Machine-learning estimates for materials that may not exist (not simulated directly):

Calculations on HgZnSn₂As₄ (space group Pmmm, no. 47) with ML-HSE06+D3 yield an estimated Eg of 0.00 eV.
With ML-HSE06, we obtain for KCe2Br7 (space group P-6) an estimated Eg of 4.16 eV.